Estimated by a model fitted to DFT

Task: estimate the surrogate r2SCAN+rVV10 result for trigonal SiTe$_2$(10-10) grown on orthorhombic Cu$_2$SnTe$_3$(101).
Answer: W$_{sep}$ 0.55 J m-2

Q: What does surrogate r2SCAN+rVV10 give for cubic CdSe(110) grown on tetragonal AlInAs$_2$(100) [zincblende (110)]?
A: The W$_{sep}$ is 1.43 J m-2.

Task: estimate the surrogate r2SCAN+rVV10 result for cubic HfMo$_2$(110) grown on cubic ZrRu(110).
Answer: W$_{sep}$ 4.21 J m-2

Q: What does surrogate r2SCAN+rVV10 give for the L12 VRh₃(100)/rhombohedral BaSnF₆(10-10) interface (remark: this method failed a lab check: work of separation)?
A: The W$_{sep}$ is 0.63 J m-2.

Q: What does surrogate r2SCAN+rVV10 give for Pm-3m ThRh3(110) on R-3m RbTmS2(10-14) (remark: this method failed a lab check: work of separation)?
A: The W$_{sep}$ is 1.81 J m-2.

Task: estimate the surrogate r2SCAN+rVV10 result for hexagonal Er(0001) grown on orthorhombic RuGa$_2$(001) (remark: this method failed a lab check: work of separation).
Answer: W$_{sep}$ 3.46 J m-2

Q: What does surrogate r2SCAN+rVV10 give for hexagonal NbB$_2$(11-20) grown on orthorhombic Ru$_5$Si$_3$(010)?
A: The W$_{sep}$ is 4.23 J m-2.

Q: What does surrogate r2SCAN+rVV10 give for monoclinic Nb$_2$Se$_3$(10-1) grown on cubic Nb(100)?
A: The W$_{sep}$ is 2.57 J m-2.

Q: What does surrogate r2SCAN+rVV10 give for orthorhombic CrB(111) grown on cubic YAg(111)?
A: The W$_{sep}$ is 2.72 J m-2.

Task: estimate the surrogate r2SCAN+rVV10 result for cubic Ni(111) grown on cubic AlP(111)A (remark: this method failed a lab check: work of separation).
Answer: W$_{sep}$ 2.93 J m-2

Q: What does surrogate r2SCAN+rVV10 give for the Al(001)/HfO$_2$(110) (polar orthorhombic hafnia type) interface (remark: this method failed a lab check: a work of adhesion's change between two substrates)?
A: The W$_{sep}$ is 1.58 J m-2.

Q: What does surrogate r2SCAN+rVV10 give for Fm-3m Co2MnGa(110) on Fm-3m Co(110)?
A: The W$_{sep}$ is 4.55 J m-2.